# ML estimates for known or invented materials (not calculations)

[ML-DFT-r2SCAN] rhombohedral CrMg2S8Sc3 (No. 166): conduction-band effective mass = 0.99 m_0